Machine-learning estimates for known or invented materials (not first-principles results):

When GeTeO5 [P2_1] is calculated with ML-HSE, the estimated Eg is 3.5 eV. We ran ML-r²SCAN on YIn3S6 [P2_1/m] (at T = 300 K) and found that its lattice thermal conductivity κ_pure of isotopically pure material is 1.5 W/m·K. We ran ML-r²SCAN on Li2Ni3O6 [C2/m] and found that its ΔEf is -1.4 eV/atom. We ran ML-r2SCAN with HSE06's shift on Te0.47In0.45Ge0.05Si0.03 glass (remark: a learned potential made the glass; this method failed a lab check) and found that its estimated band gap energy by the Tauc method is 0.5 eV. When R-3m PdCoO2(0001) on F-43m BAs(110) is calculated with ML-r2SCAN+rVV10 with HSE06 band edges (remark: this method failed a lab check), the φBn is 1.4 eV. When crystalline Ir3Zn deposited on a-HfO2, with 4.5 interfacial O atoms per nm² is calculated with ML-r²SCAN (remark: a learned potential made the glass), the unrelaxed W_sep is 2.0 J m-2. We ran ML-r²SCAN on Ca4SnW2O12 [R-3] and found that its static dielectric constant is 26. We ran ML-r2SCAN+rVV10 with HSE06 band edges on interstitial iron in WS2 (tungsten disulphide) [P6_3/mmc] (under the most favorable growth conditions for the defect) (remark: further charges may be stable) and found that its defect formation enthalpy with the Fermi energy at midgap is 2.5 eV.